| formula | functional | remark | work of separation [J m-2] |
|---|---|---|---|
| P63/mmc Ta2AlC(0001) on R3m GeTe(11-20) | ML-r²SCAN+rVV10 | this method failed a lab check | 2.96 |
| P-3m1 PdTe2(0001) on Pm-3m Na3OCl(100), fit 2 | ML-r²SCAN+rVV10 | this method failed a lab check | 0.59 |
| RbF (100) on SiO2 (110) [I-42d], lattice match 2 | ML-r²SCAN+rVV10 | this method failed a lab check | 1.17 |
| Fm-3m Ag(100) on Fm-3m PbS(111) | ML-r²SCAN+rVV10 | this method failed a lab check | 0.69 |
| ZrMo2 (110) on PbSe (100) | ML-r²SCAN+rVV10 | this method failed a lab check | 2.55 |
| P31c Si3N4(10-10) on Pnma SrHfO3(010) | ML-r²SCAN+rVV10 | this method failed a lab check | 2.75 |
| I4/mmm Pa(110) on Pm-3m VTc(110) | ML-r²SCAN+rVV10 | this method failed a lab check | 4.42 |
| Pt2Si (101) on RuAl2 (001), lattice match 2 | ML-r²SCAN+rVV10 | this method failed a lab check | 2.95 |
| BaS (100) on Pd2Si (10-10), lattice match 3 | ML-r²SCAN+rVV10 | this method failed a lab check | 1.13 |
| YbPd (111) on PbO (100) | ML-r²SCAN+rVV10 | this method failed a lab check | 0.91 |
| Ru5Si3 (010) on K2S (111) | ML-r²SCAN+rVV10 | this method failed a lab check | 0.75 |
| body-centered cubic W (100) on BaNiO3 (10-10) | ML-r²SCAN+rVV10 | this method failed a lab check | 3.46 |
| Hf (0001) on cubic CdSe (110) | ML-r²SCAN+rVV10 | this method failed a lab check | 2.16 |
| P63/mmc Nb2GaC(0001) on P-3m1 MgCl2(0001) | ML-r²SCAN+rVV10 | this method failed a lab check | 0.34 |
| CaTe (100) on Ti3AlC2 (0001) | ML-r²SCAN+rVV10 | this method failed a lab check | 1.73 |
| AlB2 (10-12) on PbSe (100) | ML-r²SCAN+rVV10 | this method failed a lab check | 1.00 |
| CaCd2As2 (10-11) on Sr3SnO (110), lattice match 3 | ML-r²SCAN+rVV10 | this method failed a lab check | 0.94 |
| LuIr2 (100) on CdTe (100) | ML-r²SCAN+rVV10 | this method failed a lab check | 2.19 |
| P63/mmc TaS2(0001) on I4/mmm Ba4Sb2O(001) | ML-r²SCAN+rVV10 | this method failed a lab check | 0.90 |
| BaZnF4 (010) on TbZn (110) | ML-r²SCAN+rVV10 | this method failed a lab check | 1.23 |
| tetragonal YSi2 (001) on B6O (10-11) | ML-r²SCAN+rVV10 | this method failed a lab check | 3.03 |
| BiFeO3 (11-20) on cubic HfO2 (111) | ML-r²SCAN+rVV10 | this method failed a lab check | 2.07 |
| CuScS2 (11-20) on SrCaGe (001) | ML-r²SCAN+rVV10 | this method failed a lab check | 1.21 |
| I-43d Sc4C3(110) on P-3m1 HfS2(0001) | ML-r²SCAN+rVV10 | this method failed a lab check | 1.50 |
| ThN (100) on Bi2Te2S (0001) | ML-r²SCAN+rVV10 | this method failed a lab check | 1.23 |
| CaS (100) on Nb5Se4 (110) | ML-r²SCAN+rVV10 | this method failed a lab check | 0.72 |
| Pt2Si3 (10-10) on BAs (110) | ML-r²SCAN+rVV10 | this method failed a lab check | 1.71 |
| WS2 (0001) on PbS (110), lattice match 2 | ML-r²SCAN+rVV10 | this method failed a lab check | 0.30 |
| In (101) on FeB (110) | ML-r²SCAN+rVV10 | this method failed a lab check | 2.07 |
| PtTe (0001) on MoP (10-10) [P63/mmc] | ML-r²SCAN+rVV10 | this method failed a lab check | 0.75 |
| SrHg (110) on ZnO (10-10) | ML-r²SCAN+rVV10 | this method failed a lab check | 1.65 |
| I-42m Cu2ZnGeSe4(001) on I4/mcm Nb5Si3(101) | ML-r²SCAN+rVV10 | this method failed a lab check | 2.47 |